Estimated by a model fitted to DFT

rhombohedral LaCuO3(10-14)/CrB-type TaB(001) by surrogate r²SCAN+rVV10 => work of separation per unit area 4.5 J/m²
chalcopyrite CaGeN2(001)/rock-salt LiF(100) by surrogate r²SCAN+rVV10 => work of separation per unit area 0.6 J/m²
B2 TiRe(110)/PbFCl-type BaHCl(001) by surrogate r²SCAN+rVV10 (remark: this method failed a lab check: work of separation) => work of separation per unit area 0.9 J/m²
Fddd TiSi2(010) on F-43m BeS(110) by surrogate r²SCAN+rVV10 (remark: this method failed a lab check: work of separation) => work of separation per unit area 0.8 J/m²
hexagonal La10Si8O3(10-10)/tetragonal Sr3SiO5(110) by surrogate r²SCAN+rVV10 (remark: this method failed a lab check: work of separation) => work of separation per unit area 1.2 J/m²
Al(001)/Mo-terminated MoB2(0001) interface by surrogate r²SCAN+rVV10 (remark: this method has passed no lab check, and failed one on pairs that react) => interface separation energy 4.4 J/m²
hcp Er(10-10)/tetragonal NbAs(001) by surrogate r²SCAN+rVV10 => work of separation per unit area 3.5 J/m²
orthorhombic ScSi(111)/hexagonal Mg(10-10) by surrogate r²SCAN+rVV10 => work of separation per unit area 1.6 J/m²
Fm-3m Pb(110) on Fmmm Cs2P3(001) by surrogate r²SCAN+rVV10 (remark: this method failed a lab check: work of separation) => work of separation per unit area 0.3 J/m²
Sr(001)/LaAlO3(11−20) interface by surrogate r²SCAN+rVV10 (remark: this method failed a lab check: a work of adhesion's change between two substrates) => interface separation energy 0.9 J/m²
anti-ThCr2Si2-type Gd2BiO2(101)/cubic Ta3Al2C(110) by surrogate r²SCAN+rVV10 => work of separation per unit area 2.2 J/m²
P6/mmm TiB2(10-11) on R-3m NiCl2(0001) by surrogate r²SCAN+rVV10 (remark: this method failed a lab check: work of separation) => work of separation per unit area 0.5 J/m²
β-Mo2N(001)/hexagonal Ru(0001) by surrogate r²SCAN+rVV10 => work of separation per unit area 4.2 J/m²
hexagonal Sr(10-11)/orthorhombic Ca2SiO4(100) by surrogate r²SCAN+rVV10 (remark: this method failed a lab check: work of separation) => work of separation per unit area 0.9 J/m²
hexagonal HfB2(0001)/orthorhombic GdAlO3(110) by surrogate r²SCAN+rVV10 (remark: this method failed a lab check: work of separation) => work of separation per unit area 2.7 J/m²
orthorhombic PdSe2(001)/PbFCl-type LaSF(001) by surrogate r²SCAN+rVV10 => work of separation per unit area 0.6 J/m²
Pt(001)/MoB(112) interface by surrogate r²SCAN+rVV10 (remark: this method has passed no lab check, and failed one on pairs that react) => interface separation energy 4.6 J/m²
orthorhombic Pb2OClF(010)/cubic GaAs(110) by surrogate r²SCAN+rVV10 => work of separation per unit area 0.6 J/m²
α2-Ti3Al(10-10)/orthorhombic BaGeO3(001) by surrogate r²SCAN+rVV10 (remark: this method failed a lab check: work of separation) => work of separation per unit area 2.1 J/m²
L12 HfIr3(111)/fcc Cu(110) by surrogate r²SCAN+rVV10 => work of separation per unit area 3.9 J/m²
cubic NaCl(110)/PbFCl-type LaSF(101) by surrogate r²SCAN+rVV10 => work of separation per unit area 0.7 J/m²
P63/mmc Ho(10-10) on I4/mcm Co2B(211) by surrogate r²SCAN+rVV10 => work of separation per unit area 4 J/m²
rock-salt LiH(100)/tetragonal GeO2(100) by surrogate r²SCAN+rVV10 => work of separation per unit area 0.8 J/m²
Fm-3m TaC(100) on P-3m1 CaMg2Sb2(10-11) by surrogate r²SCAN+rVV10 (remark: this method failed a lab check: work of separation) => work of separation per unit area 0.8 J/m²
P21/m MoTe2(001) on Pmn21 Cu2ZnSiS4(010) by surrogate r²SCAN+rVV10 (remark: this method failed a lab check: work of separation) => work of separation per unit area 0.4 J/m²
trigonal TiS2(0001)/rhombohedral NaYS2(10-11) by surrogate r²SCAN+rVV10 => work of separation per unit area 0.3 J/m²
α-MoGe2(101)/Ruddlesden-Popper Ba2ZrS4(001) by surrogate r²SCAN+rVV10 (remark: this method failed a lab check: work of separation) => work of separation per unit area 1.1 J/m²
Na(110)/Y2Si2O7(111) interface by surrogate r²SCAN+rVV10 (remark: this method failed a lab check: a work of adhesion's change between two substrates) => interface separation energy 0.7 J/m²
hexagonal MoS2(0001)/hexagonal K3P(0001) by surrogate r²SCAN+rVV10 => work of separation per unit area 0.5 J/m²
hexagonal AuSn(10-11)/hexagonal Co(10-10) by surrogate r²SCAN+rVV10 => work of separation per unit area 2.8 J/m²
R-3m B6P(10-11) on P42/mnm TiO2(110) by surrogate r²SCAN+rVV10 => work of separation per unit area 2.1 J/m²
Ibam SiSe2(010) on Fm-3m SrS(100) by surrogate r²SCAN+rVV10 => work of separation per unit area 0.3 J/m²